Task: estimate the ML-r²SCAN+rVV10 result for monolayer GaS on ZrSiTe.
Answer: energy per unit area to separate the interface into unrelaxed slabs 0.24 J/m2

Q: What does ML-r²SCAN with HSE06 band edges give for magnesium replacing gallium in Ga4CO4 in Cmc21 (in the growth regime where the defect forms most readily) (remark: further charges may be stable)?
A: The formation energy with the Fermi level at midgap is 2.53 eV.

Q: What does ML-r²SCAN+D3 give for glassy Ga-As (30 at.% As, balance Ga) (remark: a learned potential made the glass)?
A: The energy of formation per atom is -0.42 eV/atom.

Q: What does ML-r²SCAN+rVV10 give for YHBr2 in R3m?
A: The compression modulus is 29.4 GPa.